Calculated results with some random noise added

Compound	Space group	Case	Theory	Remark	Result
Al2O3	C2/m	La on the Al site paired with a Al vacancy with charge -3, θ-phase	approximate r2SCAN	The r2SCAN search in the smaller supercell gave a path whose top lies 0.3 eV above this path's highest saddle in that same cell	migration barrier (along [0 1 0]) 2.36 eV
diamond	-	W on interstitial sites with charge 0	approximate HSE06	-	long-range migration barrier (in all three dimensions) 4.06 eV
bulk hexagonal BN	-	Ru in interstitial configuration in the +1 charge state, unpaired electrons: 1	approximate r2SCAN	If the spin changes on the way, to 3 unpaired electrons, the barrier in r2SCAN could be as low as 1.15 eV; If the spin changes on the way, to 3 unpaired electrons, the barrier in HSE06 could be as low as 1.23 eV	activation energy for migration (within the (0 0 1) plane) 1.6 eV